A fitted model's guesses for possibly hypothetical materials (not calculations):

ML-r²SCAN+rVV10 on a learned potential's paths predicts that Ti vacancy hopping in Bi₃Ti₅ (P6₃/mcm, #193) (path: the easiest) has an E_mig of 1.28 eV.
ML-r²SCAN+rVV10 on a learned potential's paths gives Na migration by the interstitial mechanism in NaSc3P8 (R-3m) (path: the easiest) an E_mig of 0.45 eV.
ML-r²SCAN on a learned potential's paths predicts that N vacancy hopping in TiY₃N₄ (Pm3̄m, #221) (path: the easiest) has an E_mig of 2.68 eV.
ML-HSE06 on a learned potential's paths gives K migration by the vacancy mechanism in K14Ge2O9 (P-3) (charge: 1, path: the easiest) an E_mig of 0.46 eV.
ML-r²SCAN on a learned potential's paths gives Ge migration by the vacancy mechanism in Cu8Ge (I4/mmm) (path: the easiest) an E_mig of 0.99 eV.
ML-HSE06 on a learned potential's paths gives Ba migration by the vacancy mechanism in Ba3SiO5 (I4/mcm) (charge: 2, path: the easiest) an E_mig of 1.21 eV.
ML-r²SCAN on a learned potential's paths gives Ga hopping between interstitial positions in Ga₄HfC₄ (P3̄m1, #164) (path: the easiest) an E_mig of 0.98 eV.
ML-HSE06 on a learned potential's paths predicts that Sr vacancy hopping in Sr₂Ta₆O₂₁Te₂ (C2/m, #12) (ion charge: 2, path: the easiest) has an E_mig of 3.06 eV.